Estimates from a network trained on simulations for possibly hypothetical materials (not simulated directly):

According to ML-r²SCAN+rVV10, Si18H10F8 (#2) has an estimated electronic band gap of 1.89 eV.

At the ML-r²SCAN level, Be2Si5N8 (#31) shows an estimated electronic band gap of 5.07 eV.

At the ML-r²SCAN level, LaSc2Ag2 (#127) shows an estimated electronic band gap of 0.00 eV.

According to ML-r²SCAN+rVV10, Cs3TaO2S2 (#44) has an estimated electronic band gap of 3.70 eV.